These calculated values have been blurred a little, so none is exact.

What does approximate HSE06 hybrid DFT give for the association energy for Fermi energy at the valence band edge (positive if bound) of the C_Si–C_Si center in 4H-carborundum (P63mc, no. 186)? 0.6 eV.
In the case of Ag on Zn's site next to F on O's site in wurtzite ZnO (P63mc), the association energy for Fermi energy at the conduction band edge (positive if bound) from approximate HSE06 hybrid DFT is about 0.7 eV.
System: the Mo_In–V_In center in bixbyite indium sesquioxide (Ia-3, no. 206); functional: approximate r2SCAN meta-GGA; association energy for Mo_In^+1 + V_In^-1 → (Mo_In–V_In)^0 (positive if bound): about 4.20 eV.
The approximate HSE06 hybrid DFT value of the association energy for Al_Si^-1 + P_Si^-1 → (Al_Si–P_Si)^-2 (positive if bound) for the Al_Si–P_Si center in hafnon (hafnium orthosilicate) (remark: Al_Si–P_Si(-2) has rearranged away from the named sites) is about -0.3 eV.
